Crystal & Space group & System & Theory & Remark & Result \\
\hline
MoTmO$_{4}$F & #12 & sulfur-on-fluorine substitution (S$_{\mathrm{F}}$), in the growth that favours it most & ML-r2SCAN with HSE06 band edges & further charges may be stable & defect formation energy at mid-gap 1.78 eV \\
tin ditelluride (SnTe$_{2}$) & #2 & aluminum-on-tin substitution (Al$_{\mathrm{Sn}}$), in the growth that favours it most & ML-r2SCAN+rVV10 with HSE06 band edges & further charges may be stable & defect formation energy at mid-gap 0.32 eV \\
AlGaSc$_{2}$Te$_{6}$ & #11 & hydrogen at an interstitial site (H$_{\mathrm{i}}$) & an ML model of the study of a defect (r2SCAN, against HSE06's band edges) & further charges may be stable & defect formation enthalpy at mid-gap E$_{F}$ under the growth conditions most favourable to the defect 1.51 eV \\
PtTbSb & #216 & tin-on-antimony substitution (Sn$_{\mathrm{Sb}}$), in the growth that favours it most & ML-r2SCAN with HSE06 band edges & further charges may be stable & defect formation energy at mid-gap -0.44 eV \\
InAl2As3 & Cc & Mn on In's site, in the growth that favours it most & ML-r2SCAN+rVV10 with HSE06 band edges & further charges may be stable & defect formation energy at mid-gap 0.45 eV \\
Hf7ZrO16 & P1 & Al on Hf's site, in the growth that favours it most & ML-r2SCAN with HSE06 band edges & further charges may be stable & defect formation energy at mid-gap 0.87 eV \\
Cd3ZnS4 & P-43m & Co on Cd's site, in the growth that favours it most & ML-r2SCAN with HSE06 band edges & further charges may be stable & defect formation energy at mid-gap 0.15 eV \\
FePS & #14 & nitrogen-on-sulfur substitution (N$_{\mathrm{S}}$), in the growth that favours it most & ML-r2SCAN with HSE06 band edges & further charges may be stable & defect formation energy at mid-gap 2.77 eV \\